Calculated results with some random noise added

According to approximate HSE06, interstitial O immediately neighbouring F occupying one O site in Hf0.5Zr0.5O2 in hafnia's polar orthorhombic form, with Hf and Zr in alternate (001) planes (remark: the host may rearrange around F_O–O_i(+1)) has a defect-pair binding energy for F_O(+1) + O_i(0) → F_O–O_i(+1) of 0.08 eV.
At the approximate HSE06 level, the 1NN complex of B at a site normally held by Al with Sc occupying one Al site in wurtzite AlN shows a binding energy for B_Al(0) + Sc_Al(0) → B_Al–Sc_Al(0) of 0.07 eV.
At the approximate HSE06 level, Al in place of one Si atom paired with a Ni interstitial in silicon (remark: at or just beyond a band edge in HSE06) shows a ε(+1/0) referenced to the valence band edge of 0.2 eV.
According to approximate HSE06, a Ta atom occupying a Zr site beside Ge substituting for Zr in monoclinic ZrO2 has a neutral binding energy of 0.87 eV.
According to approximate HSE06, S substituting for O adjacent to Al occupying one Si site in α-quartz SiO2 [P3221] (remark: Al_Si–S_O(+3) may not be converged; S_O(+2) may not be converged; the host may rearrange around S_O(+2)) has a binding energy (positive if they attract) (Al_Si(+1) + S_O(+2) → Al_Si–S_O(+3)) of 3.79 eV.
At the approximate HSE06 level, Ta on Sn's site next to a vacancy of O in cassiterite (SnO2) shows a (+3/+1) level measured from the valence band maximum of 2.74 eV.
At the approximate r2SCAN level, Ti on interstitial sites, q = +2 in La2O3 (hexagonal, unpaired electrons: 2) (remark: The lowest form's or the saddle's largest moves, in the smaller cell and then in HSE06, add up to over 0.8 Å, so HSE06's value is less sure) shows an energy barrier for diffusion (excluding formation) (within the (0 0 1) plane) of 1.05 eV.
According to approximate HSE06, a complex of Sc at a site normally held by Hf and Sr substituting for Hf at nearest-neighbour separation in HfO2 [Pca21] has a transition level below conduction band (0/-1) of 5.51 eV.
According to approximate HSE06, a single C atom replacing Si and B occupying one Si site side by side in 4H-SiC has an equilibrium binding energy at the conduction band's bottom of -0.03 eV.
At the approximate HSE06 level, Te substituting for P and N occupying one P site on neighbouring sites in zinc-blende GaP [F-43m] (remark: the host may rearrange around N_P–Te_P(-1)) shows a +1/-1 level, VBM-referenced of 2.14 eV.
According to approximate HSE06, interstitial Ga in charge state +1 in BN [P63/mmc] (hexagonal) has a rate-limiting migration barrier (within the (0 0 1) plane) of 0.32 eV.
According to approximate HSE06, the nearest-neighbour configuration of the F-on-O substitution and one Cl atom in place of a host O atom in α-Al2O3 has a transition level above valence band (0/-2) of 8.04 eV.
According to approximate HSE06, the B_Ge-Bi_Ge complex in diamond-cubic Ge has a E_B (neutral) of 1.04 eV.
According to approximate HSE06, one H atom in an interstitial position adjacent to the Ti-on-Hf substitution in hafnon (HfSiO4) has a ε(-2/-3) − E_V of 5.97 eV.
According to approximate HSE06, a nearest-neighbor pair of an In_Ga substitution and Fe in place of one Ga atom in wurtzite GaN has a E_B (neutral) of 0.32 eV.